Machine-learning estimates, not calculations

At the ML-estimated r²SCAN+rVV10 level, the Tl (0001)–Mo-terminated Mo3Si (001) interface (remark: this method has passed no lab check, and failed one on pairs that react) shows a work of separation of 1.87 J/m². According to ML-estimated r²SCAN+rVV10, P63/mmc Ti2InN(0001) on Fm-3m Co2FeSi(111) has a work of separation of 5.3 J/m². According to ML-estimated r²SCAN+rVV10, body-centered cubic Mo (110) deposited on tetragonal Ti3Ge (110) has a work of separation of 4.18 J/m². According to ML-estimated r²SCAN+rVV10, the Fe (110)–CaWO4 (001) interface (remark: this method failed a lab check: a work of adhesion's change between two substrates) has a work of separation of 1.39 J/m². According to ML-estimated r²SCAN+rVV10, rhombohedral Sb (0001) deposited on hexagonal HfB2 (10-11) has a work of separation of 1.16 J/m². According to ML-estimated r²SCAN+rVV10, TaN (11-20) (P-62m) deposited on orthorhombic ZnCl2 (010) (remark: this method failed a lab check: work of separation) has a work of separation of 0.52 J/m². According to ML-estimated r²SCAN+rVV10, body-centered cubic W (110) deposited on L12 VRh3 (111) has a work of separation of 5.58 J/m². At the ML-estimated r²SCAN+rVV10 level, A15 Nb3Te (100) deposited on L12 Ni3Si (100) shows a work of separation of 4.3 J/m².